Estimated by a model fitted to DFT

| compound | method | remark | W_sep [J/m^2] |
|---|---|---|---|
| KTbS2(10-14) (R-3m) deposited on LiH(100) (Fm-3m) | surrogate r²SCAN+rVV10 | - | 0.4 |
| Ta(110) (Im-3m) deposited on NaBr(100) (Fm-3m) | surrogate r²SCAN+rVV10 | this method failed a lab check: work of separation | 0.4 |
| V3Si(111) (Pm-3n) deposited on NbRu(110) (P4/mmm) | surrogate r²SCAN+rVV10 | - | 4.7 |
| MoP(0001) (P-6m2) deposited on AcOBr(001) (P4/nmm) | surrogate r²SCAN+rVV10 | this method failed a lab check: work of separation | 0.8 |
| Nb2GaC(0001) (P6_3/mmc) deposited on NiSi2(110) (Fm-3m) | surrogate r²SCAN+rVV10 | - | 4.4 |
| Hf2Te(100) (C2/m) deposited on AgGaSe2(101) (I-42d) | surrogate r²SCAN+rVV10 | this method failed a lab check: work of separation | 1.3 |
| Au(111) (Fm-3m) deposited on CsCl(110) (Pm-3m) | surrogate r²SCAN+rVV10 | this method failed a lab check: work of separation | 0.4 |
| ZnSiO3(110) (C2/c) deposited on CaO(100) (Fm-3m) | surrogate r²SCAN+rVV10 | - | 0.7 |
| CuCrO2(01-12) (R-3m) deposited on ZnSnAs2(110) (I-42d) | surrogate r²SCAN+rVV10 | - | 0.7 |
| K(110)/BaWO4(001) interface | surrogate r²SCAN+rVV10 | this method failed a lab check: a work of adhesion's change between two substrates | 0.5 |
| Pnma Cr3C(010) on Fd-3m Ge(111) | surrogate r²SCAN+rVV10 | this method failed a lab check: work of separation | 3.9 |
| Sb(0001) (R-3m) deposited on Sc3InN(100) (Pm-3m) | surrogate r²SCAN+rVV10 | - | 1.4 |
| Zr(0001) on KBr(001) (rock salt structure) | surrogate r²SCAN+rVV10 | this method failed a lab check: a work of adhesion's change between two substrates | 0.7 |
| TiGa3(112) (I4/mmm) deposited on LaTe(100) (Fm-3m) | surrogate r²SCAN+rVV10 | - | 1.3 |
| Pm-3m YPd3(111) on Pmmn Ag3Sn(001) | surrogate r²SCAN+rVV10 | - | 2.6 |
| AlInAs2(100) (P-4m2) [zincblende (110)] deposited on BaSnO3(110) (Pm-3m) | surrogate r²SCAN+rVV10 | - | 1.9 |
| P63/mmc Ru(0001) on P4/mmm FePt(101) | surrogate r²SCAN+rVV10 | - | 5 |
| Immm V3B4(001) on Pmmn Ag3Sn(001) | surrogate r²SCAN+rVV10 | - | 3 |
| NaAlF4(010) (Cmcm) deposited on TiO2(110) (P4_2/mnm) | surrogate r²SCAN+rVV10 | - | 0.3 |
| Al(001)/O-ended PdCoO2(0001) interface | surrogate r²SCAN+rVV10 | this method has passed no lab check, and failed one on pairs that react | 4.4 |
| BaH2(001) (Pnma) deposited on AcOBr(001) (P4/nmm) | surrogate r²SCAN+rVV10 | - | 0.2 |
| WC(10-10) (P-6m2) deposited on DyCl3(001) (Cmcm) | surrogate r²SCAN+rVV10 | this method failed a lab check: work of separation | 0.2 |
| Al(111)/NaCl(110) interface | surrogate r²SCAN+rVV10 | this method failed a lab check: a work of adhesion's change between two substrates | 0.4 |
| ScSb(100) (Fm-3m) deposited on VRh3(110) (Pm-3m) | surrogate r²SCAN+rVV10 | - | 2.9 |